Formula; Symmetry; Functional; Remark; Result
Th5As2; Cmcm, orthorhombic; ML-r2SCAN meta-GGA; -; shear modulus μ 34 GPa
InPSe3S; P1; ML-r2SCAN+rVV10; without LO-TO splitting; highest-frequency Γ mode without LO–TO splitting 501 cm^-1